Surrogate-model predictions for known or invented materials (not calculations):

ML-r2SCAN predicts that IrO<sub>5</sub>Y<sub>2</sub> in R-3m, #166 has a bulk modulus of 181 GPa.
ML-r2SCAN+rVV10 gives fcc Al(100)/monoclinic TaON(100) (remark: this method failed a lab check) a work of separation of 1.6 J/m².